Task: estimate the ML-r2SCAN result for Cu1 In1 S1 Se1 (Cc) (temperature: 300).
Answer: mean lattice thermal conductivity with one isotope of each element at 300 K by the Boltzmann equation in r2SCAN 6.7 W/(m K)

Q: What does ML-r²SCAN+rVV10 give for the Fm-3m CaTe(100)/P-6m2 WC(10-10) interface, coincidence cell 2 (remark: this method failed a lab check)?
A: The work of separation is 0.93 J/m².